According to ML-r2SCAN, Sr2Ru5V5 (C2/m, No. 12) has an ε2 at 3 eV excluding the intraband (Drude) term of 22.4.